Within ML-r2SCAN+rVV10, the (010) surface of CaCuScTe3 [Cmcm] (from the bulk band edges) is found to have a conduction band minimum below the vacuum level of 3.08 eV. A (11-20)-oriented surface of Mg2MnO4 [#160] (from the bulk band edges) was studied in ML-HSE, where its conduction band minimum below the vacuum level equals 3.44 eV. A (0001)-oriented surface of W7MoS16 [#187] (from the bulk band edges) was studied in ML-HSE, where its conduction band minimum below the vacuum level equals 4.06 eV. Within ML-r2SCAN+U, a (010)-oriented surface of titanium(III) phosphate [#63] (from the bulk band edges) is found to have a conduction band minimum below the vacuum level of 4.51 eV. Within ML-r²SCAN, a (20-1)-oriented surface of Sr2Tl2S3 [#12] (from the bulk band edges) is found to have a conduction band minimum below the vacuum level of 2.55 eV. A (10-11)-oriented surface of BaRu2Se6 [#162] (from the bulk band edges) was studied in ML-HSE, where its conduction band minimum below the vacuum level equals 4.21 eV. Within ML-HSE, a (010)-oriented surface of Sr3Th2PO9 [#12] (from the bulk band edges) is found to have a conduction band minimum below the vacuum level of 0.82 eV. Within ML-HSE, the (0001) surface of ThMo6Se8 [R-3] (from the bulk band edges) is found to have a conduction band minimum below the vacuum level of 3.78 eV. A (100)-oriented surface of Cd5SeS4 [#119] (from the bulk band edges) was studied in ML-r2SCAN+rVV10, where its conduction band minimum below the vacuum level equals 4.80 eV. Within ML-HSE, the (100) surface of Zn2BeS3 [Imm2] (from the bulk band edges) is found to have a conduction band minimum below the vacuum level of 2.74 eV. Within ML-HSE, a (10-11)-oriented surface of Cs3Bi2H9 [#164] (from the bulk band edges) is found to have a conduction band minimum below the vacuum level of 1.71 eV. Within ML-r²SCAN, the (100) surface of Ca3Cu3(PO4)4 [C2/c] (from the bulk band edges) is found to have a conduction band minimum below the vacuum level of 4.43 eV. Within ML-r²SCAN, a (100)-oriented surface of CaDy2Te4 [#12] (from the bulk band edges) (remark: 4f levels left out) is found to have a conduction band minimum below the vacuum level of 3.70 eV. A (100)-oriented surface of calcium pyroniobate [#36] (from the bulk band edges) was studied in ML-r²SCAN, where its conduction band minimum below the vacuum level equals 2.65 eV. A (101)-oriented surface of LuZnAsO [#129] (from the bulk band edges) was studied in ML-r²SCAN, where its conduction band minimum below the vacuum level equals 2.56 eV. Within ML-r²SCAN, a (21-34)-oriented surface of Bi6SeO12 [#148] (from the bulk band edges) is found to have a conduction band minimum below the vacuum level of 3.47 eV. A (10-14)-oriented surface of Al3CrS6 [#146] (from the bulk band edges) was studied in ML-r²SCAN, where its conduction band minimum below the vacuum level equals 4.66 eV. Within ML-HSE, a (001)-oriented surface of Ba5N4 [#64] (from the bulk band edges) is found to have a conduction band minimum below the vacuum level of 0.80 eV. A (100)-oriented surface of scandium(III) oxide [#12] (from the bulk band edges) was studied in ML-r²SCAN, where its conduction band minimum below the vacuum level equals 2.87 eV. Within ML-HSE, a (001)-oriented surface of scandium aluminate [#15] (from the bulk band edges) is found to have a conduction band minimum below the vacuum level of 1.39 eV. The (11-23) surface of LiDyS2 [R-3m] (from the bulk band edges) was studied in ML-r2SCAN+rVV10 (remark: 4f levels left out), where its conduction band minimum below the vacuum level equals 3.27 eV. A (111)-oriented surface of Zr3GeO8 [#215] (from the bulk band edges) was studied in ML-HSE, where its conduction band minimum below the vacuum level equals 2.76 eV. Within ML-HSE, a (001)-oriented surface of K2AgTlO3 [#14] (from the bulk band edges) is found to have a conduction band minimum below the vacuum level of 2.86 eV. Within ML-r²SCAN, the (010) surface of MgWO4 [P2/c] (from the bulk band edges) is found to have a conduction band minimum below the vacuum level of 3.52 eV.